Estimated by a model fitted to DFT

With surrogate HSE06, we obtain for W hopping via vacancies in SiC [P63mc] (4H, on Si's site, paired with a vacancy of Si, charge +1) a migration barrier of 5.68 eV.